Machine-learning estimates, not calculations

## beta-Si3N4 (space group P63/m), Mg on Si's site next to Nb on Si's site
surrogate HSE06 results
E_bind (positive means attraction) for neutral defects: 3.58 eV

## HfO2 (space group Pca21), Fe on Hf's site next to interstitial N
ML-estimated HSE06 results
E_bind (positive means attraction) for neutral defects: 2.03 eV

## 2H-MoS2 (space group P6_3/mmc, No. 194), Mg–Cu complex (Mg_{Mo}–Cu_{i})
ML-estimated HSE06 results
E_bind (positive means attraction) for (Mg_{Mo}–Cu_{i})^0 formed from Mg_{Mo}^- + Cu_{i}^+: 0.96 eV

## β-Ga2O3 (space group C2/m, No. 12), Cu–Li complex (CuGa–LiGa)
ML-predicted HSE06 results
E_bind (positive means attraction) for Fermi level at the host's own trapped hole's level: 0.7 eV

## 4H-SiC (space group P6_3mc, No. 186), Ge–vacancy complex (GeC–VSi)
surrogate HSE06 results
E_bind (positive means attraction) for (Ge_{C}–v_{Si})^2- formed from Ge_{C}^0 + v_{Si}^2-: 2.78 eV

## hexagonal La2O3, C–Si complex (CO–SiLa)
surrogate HSE06 results
E_bind (positive means attraction) for (C_{O}–Si_{La})^- formed from C_{O}^2- + Si_{La}^+: 1.56 eV

## diamond (C), Hf–O complex (HfC–OC)
ML-predicted HSE06 results
E_bind (positive means attraction) for (Hf_{C}–O_{C})^2- formed from Hf_{C}^0 + O_{C}^2-: 5.13 eV

## wurtzite AlN (space group P63mc), interstitial Li next to interstitial vanadium (V, which isn't a vacancy)
ML-estimated HSE06 results
E_bind (positive means attraction) for Fermi level at the valence band maximum: -1.18 eV

## diamond cubic Si (space group Fd-3m, No. 227), O–Pd complex (OSi–PdSi)
ML-HSE06 results
E_bind (positive means attraction) for (O_{Si}–Pd_{Si})^2+ formed from O_{Si}^+ + Pd_{Si}^+: 1.55 eV

## InGaZnO4 (space group P2/m), Al on In's site next to Zr on Ga's site, an ordered alloy
surrogate HSE06 results
E_bind (positive means attraction) for neutral defects: 0.12 eV

## Si2N2O (space group Cmc2_1, No. 36), Se–vacancy complex (SeO–VN)
surrogate HSE06 results
E_bind (positive means attraction) for (Se_{O}–v_{N})^2- formed from Se_{O}^0 + v_{N}^2-: 1.24 eV

## zinc-blende GaAs (space group F-43m), C on As's site next to interstitial K
ML-estimated HSE06 results
E_bind (positive means attraction) for neutral defects: 1.66 eV

## alpha-GaN, Nb–Sb complex (NbGa–SbGa)
ML-HSE06 results
E_bind (positive means attraction) for neutral defects: 0.43 eV

## monoclinic ZrO2, Ba–Y complex (BaZr–YZr)
ML-predicted HSE06 results
E_bind (positive means attraction) for (Ba_{Zr}–Y_{Zr})^0 formed from Ba_{Zr}^+ + Y_{Zr}^-: 0.44 eV

## anatase TiO2 (space group I41/amd), B on Ti's site next to interstitial Cr
ML-HSE06 results
E_bind (positive means attraction) for (B_{Ti}–Cr_{i})^5+ formed from B_{Ti}^- + Cr_{i}^6+: 2.24 eV

## hexagonal GeO2, N–P complex (NO–PO)
surrogate HSE06 results
E_bind (positive means attraction) for (N_{O}–P_{O})^2- formed from N_{O}^- + P_{O}^-: -0.21 eV

## low quartz (SiO2), Fe–vacancy complex (FeSi–VSi)
ML-estimated HSE06 results
E_bind (positive means attraction) for (Fe_{Si}–v_{Si})^0 formed from Fe_{Si}^0 + v_{Si}^0: 1.69 eV

## rhombohedral LaAlO3, Nb–Zn complex (NbLa–ZnLa)
surrogate HSE06 results
E_bind (positive means attraction) for (Nb_{La}–Zn_{La})^0 formed from Nb_{La}^+ + Zn_{La}^-: 0.43 eV

## bixbyite In2O3, Li–Mn complex (Li_{i}–Mn_{i})
ML-predicted HSE06 results
E_bind (positive means attraction) for (Li_{i}–Mn_{i})^3+ formed from Li_{i}^+ + Mn_{i}^2+: -0.54 eV